Estimates, from a fitted model

Each compound, then its ML-estimated energy gap [electron volts]
LuAlZnO4 is 5.04
cesium hexabromoselenate (Cs₂SeBr₆) (space group P2₁/c, #14) is 2.21
Ho₃W(ClO₂)₃ is 3.63
InGaMgTe₄ (space group I-4, #82) is 1.73
Nd2MnNiO6 is 1.47
Yb₂Se₅O₁₃ is 3.36
Ag₂ZnGe₀.₄Si₀.₆O₄ is 2.47
ZrRuO₄ is 1.05
Ce₄Si₃Se₁₂ (space group R3c, #161) is 2.03
La₂Si₀.₀₂CoV₀.₉₈O₆ is 0.33
AsHgRb is 0.17
AsH₈N₄Cl is 4.90
Li0.9Ag0.1HoS2 is 2.89
Rb₂CoBr₆Pb is 2.54
Ga(CrS2)3 is 1.17
ZnIn₂Se₃.₃Te₀.₇ is 1.71
RbInOs₃O₈ is 0.29
SiP₂.₅₅As₀.₄₅ is 1.38
CsPbBr₁.₁F₁.₉ is 3.62
CoZn₂O₃ is 3.00
As2Cu3S8 is 1.65
Ag₅.₉H₀.₁GeO₈Se is 1.53
Ba₂Al₄H₂S₉ is 4.17
K2La2Sb1.95Bi0.05S9 is 2.09